Learned estimates of DFT results for known or invented materials:

Cs3PS4 (#62), (010) facet, from the bulk band edges by ML-hybrid DFT (HSE06) -> VBM depth below vacuum 4.4 eV
AuO3Sm (#62), (010) facet, from the bulk band edges by ML-hybrid DFT (HSE06) (remark: 4f levels left out) -> VBM depth below vacuum 7.0 eV
Sb3Se6Y (#11), (10-1) facet, from the bulk band edges by ML-r2SCAN+rVV10 -> VBM depth below vacuum 4.9 eV
C7H4OCl2 (#4), (10-2) facet, from the bulk band edges by ML-DFT (r2SCAN) -> VBM depth below vacuum 5.9 eV
PbS4SiTl2 (#14), (100) facet, from the bulk band edges by ML-hybrid DFT (HSE06) -> VBM depth below vacuum 5.4 eV
C3H5N3O2 (P1), (010) surface, from the bulk band edges by ML-DFT (r2SCAN) -> VBM depth below vacuum 6.3 eV
Ba3O6Y2 (#139), (001) facet, from the bulk band edges by ML-hybrid DFT (HSE06) -> VBM depth below vacuum 5.0 eV
Na2CaP2S6·8H2O (#15), (10-1) facet, from the bulk band edges by ML-r2SCAN+rVV10 -> VBM depth below vacuum 5.8 eV
C12H14Br2N2O4Zn (#4), (001) facet, from the bulk band edges by ML-r2SCAN+rVV10 -> VBM depth below vacuum 6.4 eV
AgBaO4V (#11), (010) facet, from the bulk band edges by ML-hybrid DFT (HSE06) -> VBM depth below vacuum 7.2 eV
Ca2Si7O16 (P-4b2), (001) surface, from the bulk band edges by ML-DFT (r2SCAN) -> VBM depth below vacuum 5.3 eV
F2O7Si2SrY2 (#2), (001) facet, from the bulk band edges by ML-hybrid DFT (HSE06) -> VBM depth below vacuum 7.3 eV
Cu3O16W4Zn (#1), (011) facet, from the bulk band edges by ML-DFT (r2SCAN) -> VBM depth below vacuum 7.4 eV
BFe(PO4)2 (C2/m), (001) surface, from the bulk band edges by ML-hybrid DFT (HSE06) -> VBM depth below vacuum 8.8 eV
BeMoN2 (#194), (0001) facet, from the bulk band edges by ML-DFT (r2SCAN) -> VBM depth below vacuum 3.1 eV
ordered Sr0.25Ca0.75Se (#65), (010) facet, from the bulk band edges by ML-hybrid DFT (HSE06) -> VBM depth below vacuum 5.1 eV
Sr2Sn(Te4)(OH)6·6H2O (#2), (010) facet, from the bulk band edges by ML-r2SCAN+rVV10 -> VBM depth below vacuum 4.5 eV
arsenic(III) sulfide (As2S3) (#12), (100) facet, from the bulk band edges by ML-hybrid DFT (HSE06) -> VBM depth below vacuum 5.8 eV
Co6Cu2MoO20Te2 (#122), (001) facet, from the bulk band edges by ML-r2SCAN+U -> VBM depth below vacuum 7.5 eV
In2GaAlTe4 (C2), (210) surface, from the bulk band edges by ML-hybrid DFT (HSE06) -> VBM depth below vacuum 4.9 eV
BaZrSc4O9 (Cmc21), (110) surface, from the bulk band edges by ML-DFT (r2SCAN) -> VBM depth below vacuum 5.6 eV
ordered Mg0.5Cd0.5O (#166), (01-12) facet, from the bulk band edges by ML-hybrid DFT (HSE06) -> VBM depth below vacuum 7.7 eV
Ba2Pd(PO4)2 (C2/m), (001) surface, from the bulk band edges by ML-hybrid DFT (HSE06) -> VBM depth below vacuum 6.5 eV
calcium metaphosphate (CaP2O6) (#162), (0001) facet, from the bulk band edges by ML-hybrid DFT (HSE06) -> VBM depth below vacuum 5.4 eV
Ge2NiO7Si (#1), (001) facet, from the bulk band edges by ML-DFT (r2SCAN) -> VBM depth below vacuum 8.4 eV
BaO7P2Pt (#62), (111) facet, from the bulk band edges by ML-hybrid DFT (HSE06) -> VBM depth below vacuum 6.6 eV
Cu4O8Zn (#166), (10-14) facet, from the bulk band edges by ML-hybrid DFT (HSE06) -> VBM depth below vacuum 7.7 eV
MgZrSnO4 (I4/mmm), (102) surface, from the bulk band edges by ML-DFT (r2SCAN) -> VBM depth below vacuum 4.7 eV
AgP2Sc3Se2 (#115), (001) facet, from the bulk band edges by ML-hybrid DFT (HSE06) -> VBM depth below vacuum 5.1 eV
As2O15PV3 (#2), (210) facet, from the bulk band edges by ML-hybrid DFT (HSE06) -> VBM depth below vacuum 9.6 eV
CrNaO6P (#102), (110) facet, from the bulk band edges by ML-DFT (r2SCAN) -> VBM depth below vacuum 6.9 eV
AsPtSe (#14), (001) facet, from the bulk band edges by ML-DFT (r2SCAN) -> VBM depth below vacuum 5.4 eV